{"formula": "β-Ga2O3 (100) contacted by Zr2Ni", "xc": "ML-r2SCAN with HSE06 band edges", "remark": "this method failed a lab check", "n-type Schottky barrier [eV]": 0.09}
{"formula": "SiGe (001) contacted by Cd", "xc": "ML-r2SCAN with HSE06 band edges", "remark": "this method failed a lab check", "n-type Schottky barrier [eV]": 0.88}
{"formula": "GaN (10-10) contacted by Y2In", "xc": "ML-r2SCAN with HSE06 band edges", "remark": "this method failed a lab check", "n-type Schottky barrier [eV]": 0.92}
{"formula": "ZnO (10-10) contacted by Er", "xc": "ML-r2SCAN with HSE06 band edges", "remark": "this method failed a lab check; 4f levels left out", "n-type Schottky barrier [eV]": -0.13}
{"formula": "ReB2 on GaN(10-10)", "xc": "ML-r2SCAN with HSE06 band edges", "remark": "this method failed a lab check", "n-type Schottky barrier [eV]": 0.64}
{"formula": "GaN (000-1) contacted by CaAu5", "xc": "ML-r2SCAN with HSE06 band edges", "remark": "this method failed a lab check", "n-type Schottky barrier [eV]": 0.74}
{"formula": "YC2 on AlP(001)", "xc": "ML-r2SCAN with HSE06 band edges", "remark": "this method failed a lab check", "n-type Schottky barrier [eV]": 0.46}
{"formula": "ZnO (0001) contacted by ZrRu", "xc": "ML-r2SCAN with HSE06 band edges", "remark": "this method failed a lab check", "n-type Schottky barrier [eV]": -0.67}
{"formula": "Hf5Ga3 on H-terminated diamond(110)", "xc": "ML-r2SCAN with HSE06 band edges", "remark": "this method failed a lab check", "n-type Schottky barrier [eV]": 4.91}
{"formula": "Si (001) contacted by Lu5Si3, with interfacial Au", "xc": "ML-r2SCAN with HSE06 band edges", "remark": "this method failed a lab check", "n-type Schottky barrier [eV]": 0.19}
{"formula": "CaAg on c-BN(001)", "xc": "ML-r2SCAN with HSE06 band edges", "remark": "this method failed a lab check", "n-type Schottky barrier [eV]": 3.10}
{"formula": "GaAs (001) contacted by BeAu", "xc": "ML-r2SCAN with HSE06 band edges", "remark": "this method failed a lab check", "n-type Schottky barrier [eV]": 0.77}
{"formula": "Si (111) contacted by Ni2B, with interfacial Mg", "xc": "ML-r2SCAN with HSE06 band edges", "remark": "this method failed a lab check", "n-type Schottky barrier [eV]": 0.51}
{"formula": "ZrW2 on GaN(000-1)", "xc": "ML-r2SCAN with HSE06 band edges", "remark": "this method failed a lab check", "n-type Schottky barrier [eV]": 0.42}
{"formula": "GaN (000-1) contacted by FeB4", "xc": "ML-r2SCAN with HSE06 band edges", "remark": "this method failed a lab check", "n-type Schottky barrier [eV]": 0.06}
{"formula": "HfPd3 on Cd2SeTe(110)", "xc": "ML-r2SCAN with HSE06 band edges", "remark": "this method failed a lab check", "n-type Schottky barrier [eV]": -0.11}
{"formula": "YIr2 on N-terminated diamond(001)", "xc": "ML-r2SCAN with HSE06 band edges", "remark": "this method failed a lab check", "n-type Schottky barrier [eV]": 3.48}
{"formula": "CdSe (000-1) contacted by ScGa2", "xc": "ML-r2SCAN with HSE06 band edges", "remark": "this method failed a lab check", "n-type Schottky barrier [eV]": 0.00}
{"formula": "c-BN (001) contacted by Lu", "xc": "ML-r2SCAN with HSE06 band edges", "remark": "this method failed a lab check", "n-type Schottky barrier [eV]": 3.40}
{"formula": "YCu5 on GaN(0001)", "xc": "ML-r2SCAN with HSE06 band edges", "remark": "this method failed a lab check", "n-type Schottky barrier [eV]": 1.20}
{"formula": "Pt2Si on Ge(001)", "xc": "ML-r2SCAN with HSE06 band edges", "remark": "this method failed a lab check", "n-type Schottky barrier [eV]": 0.65}
{"formula": "AlN (0001) contacted by PdSi", "xc": "ML-r2SCAN with HSE06 band edges", "remark": "this method failed a lab check", "n-type Schottky barrier [eV]": 2.72}
{"formula": "AlGaN2 (000-1) contacted by ScRh3", "xc": "ML-r2SCAN with HSE06 band edges", "remark": "this method failed a lab check", "n-type Schottky barrier [eV]": 0.96}
{"formula": "TiB2 on Si(110), with segregated W", "xc": "ML-r2SCAN with HSE06 band edges", "remark": "this method failed a lab check", "n-type Schottky barrier [eV]": 0.45}
{"formula": "Si (111) contacted by VIr3, with interfacial F", "xc": "ML-r2SCAN with HSE06 band edges", "remark": "this method failed a lab check", "n-type Schottky barrier [eV]": 0.70}
{"formula": "ZnO (0001) contacted by VSn2", "xc": "ML-r2SCAN with HSE06 band edges", "remark": "this method failed a lab check", "n-type Schottky barrier [eV]": -0.57}
{"formula": "F-terminated diamond (001) contacted by Al", "xc": "ML-r2SCAN with HSE06 band edges", "remark": "this method failed a lab check", "n-type Schottky barrier [eV]": 1.14}
{"formula": "CdTe (110) contacted by LaC2", "xc": "ML-r2SCAN with HSE06 band edges", "remark": "this method failed a lab check", "n-type Schottky barrier [eV]": -0.17}
{"formula": "Ba on AlN(10-10)", "xc": "ML-r2SCAN with HSE06 band edges", "remark": "this method failed a lab check", "n-type Schottky barrier [eV]": 2.51}
{"formula": "InAlP2 (001) contacted by YPt2", "xc": "ML-r2SCAN with HSE06 band edges", "remark": "this method failed a lab check", "n-type Schottky barrier [eV]": 0.87}
{"formula": "AlN (10-10) contacted by AgZn", "xc": "ML-r2SCAN with HSE06 band edges", "remark": "this method failed a lab check", "n-type Schottky barrier [eV]": 2.88}
{"formula": "ZnO (10-10) contacted by Hf5Ge3", "xc": "ML-r2SCAN with HSE06 band edges", "remark": "this method failed a lab check", "n-type Schottky barrier [eV]": -0.27}